Estimates for ideal, clean interfaces

surrogate r2SCAN+rVV10 run on AlB2-type YSi₂(101̄1)/trigonal Ge₂Sb₂Te₅(0001) stack (remark: this method failed a lab check: work of separation) finished: ideal work of separation (W_sep) = 0.53 J m⁻²
surrogate r2SCAN+rVV10 run on C15 LuIr₂(110)/orthorhombic ZnSiN₂(010) stack (remark: this method failed a lab check: work of separation) finished: ideal work of separation (W_sep) = 2.51 J m⁻²
surrogate r2SCAN+rVV10 run on R-3m Ba3Nb2O8(01-12) on P4/nmm BiOCl(001) finished: ideal work of separation (W_sep) = 0.35 J m⁻²
surrogate r2SCAN+rVV10 run on rhombohedral RbLaO₂(101̄4)/perovskite YScO₃(001) stack finished: ideal work of separation (W_sep) = 0.98 J m⁻²